formula  symmetry  method  estimated E_gap [eV]
CaIn2ZrO6  R3, No. 146  ML-GW (G0W0@r2SCAN)  4.81